ML-r2SCAN+rVV10 with HSE06 band edges gives monolayer Sb2Te3 on ZrSiTe (remark: this method failed a lab check) a Schottky barrier Φn of 0.39 eV.

ML-r2SCAN meta-GGA predicts that a ScRu/diamond (001) stack has an interfacial energy σ of 2.96 J/m^2.